Estimates for ideal, clean interfaces

ML-estimated r²SCAN+rVV10 run on cubic Th (111)/orthorhombic Ag3Sn (001) stack finished: work of separation = 2.37 J m⁻²
ML-estimated r²SCAN+rVV10 run on hexagonal Ni3N (0001)/tetragonal AlGaAs2 (001) [zincblende (100)] stack (remark: this method failed a lab check: work of separation) finished: work of separation = 2.37 J m⁻²
ML-estimated r²SCAN+rVV10 run on P4/nmm SrHCl(001) on Pnma Sb2Se3(101) finished: work of separation = 0.21 J m⁻²
ML-estimated r²SCAN+rVV10 run on cubic TiIr3 (110)/rhombohedral CaCN2 (11-20) stack (remark: this method failed a lab check: work of separation) finished: work of separation = 1.19 J m⁻²
ML-estimated r²SCAN+rVV10 run on rhombohedral SnSb2Te4 (0001)/hexagonal Si3N4 (10-10) stack finished: work of separation = 0.72 J m⁻²
ML-estimated r²SCAN+rVV10 run on R-3m B13C2(0001) on R-3 ZnTiO3(0001) (remark: this method failed a lab check: work of separation) finished: work of separation = 2.76 J m⁻²
ML-estimated r²SCAN+rVV10 run on Fm-3m Cu(110) on Fm-3m Co2FeSi(110) finished: work of separation = 3.54 J m⁻²
ML-estimated r²SCAN+rVV10 run on P63/mcm Zr5Si3(0001) on Fm-3m LaH2(111) finished: work of separation = 1.91 J m⁻²
ML-estimated r²SCAN+rVV10 run on cubic LaRu2 (111)/tetragonal Ca4As2O (001) stack (remark: this method failed a lab check: work of separation) finished: work of separation = 1.54 J m⁻²
ML-estimated r²SCAN+rVV10 run on Pnma PtGe(001) on P63/mmc Er(0001) finished: work of separation = 3.65 J m⁻²
ML-estimated r²SCAN+rVV10 run on orthorhombic PtGe (001)/cubic TbZn (110) stack finished: work of separation = 2.69 J m⁻²
ML-estimated r²SCAN+rVV10 run on cubic GeTe (100)/cubic FeSi (100) stack finished: work of separation = 2.18 J m⁻²
ML-estimated r²SCAN+rVV10 run on cubic CoAl (111)/orthorhombic Cu3Al (021) stack finished: work of separation = 3.76 J m⁻²
ML-estimated r²SCAN+rVV10 run on RuAl(110) on NiSi2(111) (fluorite structure) (remark: this method has passed no lab check, and failed one on pairs that react) finished: work of separation = 3.55 J m⁻²
ML-estimated r²SCAN+rVV10 run on tetragonal MgAs4 (100)/cubic MgSe (100) stack finished: work of separation = 0.3 J m⁻²
ML-estimated r²SCAN+rVV10 run on orthorhombic Ru5Si3 (010)/GaSe (0001) [P63/mmc] stack (remark: this method failed a lab check: work of separation) finished: work of separation = 0.76 J m⁻²